Estimates for ideal, clean interfaces

| Formula | Theory | Remark | Separation work [J m-2] |
|---|---|---|---|
| film of MnO2(101) [P42/mnm] on TiO2(101) [P42/mnm] | ML-estimated r2SCAN+rVV10 | - | 3.06 |
| film of Ca3WO6(10-1) [P21/c] on Si(111) [Fd-3m] | ML-estimated r2SCAN+rVV10 | - | 1.9 |
| film of Nb5B6(010) [Cmmm] on ScAuSn(110) [F-43m] | ML-estimated r2SCAN+rVV10 | this method failed a lab check: work of separation | 3.34 |
| film of ZrIr3(100) [Pm-3m] on Rb2HgO2(001) [I4/mmm] | ML-estimated r2SCAN+rVV10 | this method failed a lab check: work of separation | 1.36 |